Machine-learning estimates, not calculations

1. alpha-BeO, Ge on Be's site next to interstitial Cr: ML-predicted HSE06 (remark: shallow levels aren't counted) energy of the +5/+4 transition above the valence band top 0.97 eV
2. bixbyite In2O3, Na on In's site next to interstitial C: surrogate HSE06 stabilization energy of the pair in Na_In(-2) + C_i(+4) → Na_In–C_i(+2) 4.56 eV
3. h-BN, Ti substituting for B immediately neighbouring substitutional Mg on the B site: ML-HSE06 binding energy associated with Mg_B(0) + Ti_B(+1) → Mg_B–Ti_B(+1) 1.07 eV
4. rhombohedral LaAlO3, interstitially diffusing Ba carrying total charge +2: ML-r2SCAN activation energy for migration 2.01 eV
5. wurtzite ZnO, interstitial Li next to a single Sn atom replacing Zn: ML-predicted HSE06 (remark: shallow levels aren't counted) ε(+3/+1) − E_V 1.92 eV
6. monoclinic HfO2 (space group P21/c), substitutional W on the Hf sublattice paired with a Li interstitial: surrogate HSE06 (remark: shallow levels aren't counted) transition level for +3/+2 relative to the VBM 2.63 eV
7. In0.5Ga0.5As, with In and Ga in alternate (001) planes (the real alloy is mostly random), nearest-neighbour pair of Ge substituting for Ga and Be at a site normally held by In: estimated HSE06 binding energy (positive if they attract) (between neutral defects) 0.88 eV
8. 4H-SiC (space group P63mc), single P atom replacing Si adjacent to substitutional Fe on the Si site: ML-estimated HSE06 (remark: shallow levels aren't counted) transition level above valence band (0/-1) 2.66 eV
9. wurtzite AlN, extra, interstitial Fe atom beside a Ga atom occupying an Al site: surrogate HSE06 (remark: shallow levels aren't counted) location of ε(+1/0) above the valence band edge 3.4 eV
10. α-Ge, interstitial Cu immediately neighbouring the Si_Ge substitutional defect: ML-HSE06 binding energy (positive if they attract) (Si_Ge(0) + Cu_i(+1) → Si_Ge–Cu_i(+1)) 0.04 eV
11. wurtzite GaN, S on N's site next to interstitial Cr: ML-HSE06 binding energy (positive if they attract) (between neutral defects) 0.1 eV
12. zinc-blende GaAs (space group F-43m), V_Ga vacancy next to an extra, interstitial As atom: estimated HSE06 binding energy (attraction positive) for v_Ga(-3) + As_i(+1) → v_Ga–As_i(-2) 2.16 eV